{"compound": "SrSn", "space_group": "Pm-3m", "method": "ML-DFT-r2SCAN", "shear modulus of elasticity [GPa]": 17.6}
{"compound": "Mn2Al2Co3SnRu2", "space_group": "P-3m1, No. 164", "method": "ML-r2SCAN, from the Fermi surface", "mean plasma frequency [eV]": 3.09}
{"compound": "W3Nb8", "space_group": "C2/m, No. 12", "system": "(111) slab", "method": "ML-DFT-r2SCAN", "electron work function [eV]": 4.00}
{"compound": "SrAuAl3", "space_group": "I4mm, No. 107", "system": "(110) slab", "method": "ML-DFT-r2SCAN", "surface energy γ [J/m^2]": 1.08}
{"compound": "1L-ZrS3/Td-WTe2 interface", "method": "ML-r2SCAN+rVV10 with HSE06 band edges", "remark": "this method failed a lab check", "electron injection barrier [eV]": 0.20}
{"compound": "amorphous SiO2/HfO2 with an oxide layer of 75% Pb and 25% Al", "method": "ML-DFT-r2SCAN", "remark": "a learned potential made the glass; this method failed a lab check; the HfO2 is largely crystalline", "shift in threshold voltage [V]": -0.753}
{"compound": "O14H18Cl2N2PdS2", "space_group": "P2_1/c, No. 14", "method": "ML-r2SCAN+rVV10", "hole mass [m₀]": 23.8}
{"compound": "amorphous 57.6SiO2·37.7MgO·4.7Al2O3", "method": "an ML model of a learned potential", "volumetric mass density [g cm⁻³]": 2.52}
{"compound": "Ga15Si7NiP14", "space_group": "Pnma, No. 62", "method": "ML-DFT-r2SCAN", "shear modulus of elasticity [GPa]": 56}
{"compound": "monoclinic bismuth oxide (010) deposited on cubic lead telluride (100)", "method": "ML-r2SCAN+rVV10 with HSE06 band edges", "Ev(Bi2O3) - Ev(PbTe) [eV]": -1.73}
{"compound": "3C-SiC(110) with a CaPb3 overlayer", "method": "ML-r2SCAN with HSE06 band edges", "remark": "this method failed a lab check", "electron injection barrier [eV]": 0.65}
{"compound": "K4Ca5Ga2Cu2Pd", "space_group": "R3m, No. 160", "method": "ML-DFT-r2SCAN", "predicted VBM–CBM gap [eV]": 0.00}
{"compound": "CdZnTe2(110) with a ScNi overlayer", "method": "ML-DFT-r2SCAN", "energy per unit interface area [J/m^2]": -0.17}
{"compound": "AgAuNb2S4", "space_group": "P-3m1, No. 164", "method": "ML-DFT-r2SCAN", "intraband plasma frequency [eV]": 0.88}
{"compound": "Zr2In", "space_group": "P6_3/mmc, No. 194", "system": "(0001) slab", "method": "ML-r2SCAN+rVV10", "surface energy γ [J/m^2]": 1.89}
{"compound": "NdTa3Zn5Co18", "space_group": "P4mm, No. 99", "system": "(001) slab", "method": "ML-DFT-r2SCAN", "electron work function [eV]": 3.38}
{"compound": "NaCrI4Br2", "space_group": "C2/m", "method": "ML-DFT-HSE06", "predicted VBM–CBM gap [eV]": 0.08}
{"compound": "Ba2Zr7Hf2In3N3O2", "space_group": "P4mm", "method": "ML-DFT-r2SCAN", "bulk modulus B0 [GPa]": 93}
{"compound": "lithium metaarsenate (LiAsO3)", "space_group": "Cc, No. 9", "method": "ML-DFT-r2SCAN", "εs": 5.25}
{"compound": "orthorhombic dimolybdenum carbide (101)/cubic barium stannate (100) Schottky contact", "method": "ML-r2SCAN+rVV10 with HSE06 band edges", "remark": "this method failed a lab check", "electron injection barrier [eV]": -0.52}
{"compound": "RaPb2F6", "space_group": "P3_121, No. 152", "method": "ML-DFT-r2SCAN", "average electron effective mass [m₀]": 1.07}
{"compound": "K3MoO3(PO4)", "space_group": "C2/m, No. 12", "system": "phosphorus vacancy, at the allowed chemical potentials that minimize its formation energy", "method": "ML-r2SCAN+rVV10 with HSE06 band edges", "remark": "further charges may be stable", "defect formation energy E^f for a mid-gap Fermi level [eV]": 4.86}
{"compound": "CaZrV2O8", "space_group": "I-4m2, No. 119", "system": "cobalt replacing calcium", "method": "ML-r2SCAN with HSE06 band edges", "remark": "further charges may be stable", "(0/−1) CTL above the VBM [eV]": 3.69}
{"compound": "Ba2NiRhO6", "space_group": "Fm-3m, No. 225", "method": "ML-r2SCAN+U and HSE06", "high-frequency dielectric constant": 7.86}